A fitted model's guesses for real and hypothetical materials (not simulated directly)

compound  space group  case  theory  remark  transition level ε(0/-1) measured from the VBM [eV]
Er₂HgSe₄  Fd3̄m, #227  substitutional zirconium impurity at the erbium site  ML-r2SCAN+rVV10 with HSE06 band edges  further charges may be stable; 4f levels left out  1.28